A fitted model's guesses (not simulated directly):

ML-DFT-r2SCAN run on tetragonal NiPd4Cu4 [No. 139] finished: maximum sphere-projected spin moment = 0.85 μ_B
ML-DFT-r2SCAN run on trigonal BaInRuO6 [No. 149] finished: maximum sphere-projected spin moment = 0.60 μ_B
ML-DFT-r2SCAN run on cubic MnRh2Cu [No. 225] finished: maximum sphere-projected spin moment = 3.65 μ_B
ML-DFT-r2SCAN run on Cr4Cu3Ge5W4C2 [I4mm] finished: maximum sphere-projected spin moment = 1.97 μ_B
ML-DFT-r2SCAN run on tetragonal CePtGa3 [No. 107] finished: maximum sphere-projected spin moment = 0.96 μ_B
ML-DFT-r2SCAN run on MnSi3 [Pmmn] finished: maximum sphere-projected spin moment = 1.30 μ_B
ML-DFT-r2SCAN run on CoGaAl [P4mm] finished: maximum sphere-projected spin moment = 0.73 μ_B
ML-DFT-r2SCAN run on cubic MnV2Zn [No. 225] finished: maximum sphere-projected spin moment = 2.94 μ_B
ML-DFT-r2SCAN run on Zr4Co2Pd5 [P2/m] finished: maximum sphere-projected spin moment = 1.00 μ_B
ML-DFT-r2SCAN run on Sc4Ir2Cu3 [P-3m1] finished: maximum sphere-projected spin moment = 0.25 μ_B
ML-DFT-r2SCAN run on hexagonal ScMnZn [No. 189] finished: maximum sphere-projected spin moment = 3.81 μ_B
ML-DFT-r2SCAN run on orthorhombic MoCo2Cr [No. 63] finished: maximum sphere-projected spin moment = 1.87 μ_B
ML-r²SCAN+U run on triclinic CuCr2(SO3)4 [No. 2] finished: maximum sphere-projected spin moment = 2.52 μ_B
ML-r²SCAN+U run on monoclinic K2AcPuO6 [No. 14] finished: maximum sphere-projected spin moment = 1.26 μ_B
ML-r²SCAN+U+rVV10 run on KSr3MnCoCl11 [C2/c] finished: maximum sphere-projected spin moment = 4.37 μ_B
ML-r²SCAN+U run on ZnNiRh2O5 [R-3m] finished: maximum sphere-projected spin moment = 1.68 μ_B
ML-DFT-r2SCAN run on monoclinic Sr5Co [No. 12] finished: maximum sphere-projected spin moment = 1.73 μ_B
ML-DFT-r2SCAN run on cubic InMo5S8 [No. 227] finished: maximum sphere-projected spin moment = 0.74 μ_B
ML-DFT-r2SCAN run on tetragonal PtNiO [No. 107] finished: maximum sphere-projected spin moment = 1.08 μ_B
ML-DFT-r2SCAN run on hexagonal Ta2Mn3Ru [No. 194] finished: maximum sphere-projected spin moment = 2.64 μ_B
ML-DFT-r2SCAN run on LaZrCu10 [Pmmm] finished: maximum sphere-projected spin moment = 0.34 μ_B
ML-DFT-r2SCAN run on tetragonal LaCoCuSi2 [No. 129] finished: maximum sphere-projected spin moment = 0.99 μ_B
ML-DFT-r2SCAN run on trigonal TlCuPdO6 [No. 149] finished: maximum sphere-projected spin moment = 0.79 μ_B
ML-DFT-r2SCAN run on tetragonal V3Rh2 [No. 139] finished: maximum sphere-projected spin moment = 0.98 μ_B
ML-DFT-r2SCAN run on monoclinic Sr2Ni2In3 [No. 12] finished: maximum sphere-projected spin moment = 0.30 μ_B
ML-DFT-r2SCAN run on Sc7Mo8HCN16 [P-42m] finished: maximum sphere-projected spin moment = 0.47 μ_B
ML-DFT-r2SCAN run on Zr2Cr2Ge2C [C2/m] finished: maximum sphere-projected spin moment = 1.84 μ_B
ML-DFT-r2SCAN run on orthorhombic K2Cu3US5 [No. 63] finished: maximum sphere-projected spin moment = 1.63 μ_B
ML-DFT-r2SCAN run on rhombohedral Sc12Al6Ga2Fe3Pt6 [No. 160] finished: maximum sphere-projected spin moment = 2.21 μ_B
ML-r²SCAN+U+rVV10 run on trigonal FrMnBiBr6 [No. 149] finished: maximum sphere-projected spin moment = 4.59 μ_B
ML-DFT-r2SCAN run on La3Mg3Mn8Ge8 [I-43m] finished: maximum sphere-projected spin moment = 3.75 μ_B
ML-r²SCAN+rVV10 run on orthorhombic CsUTaTe5 [No. 51] finished: maximum sphere-projected spin moment = 2.12 μ_B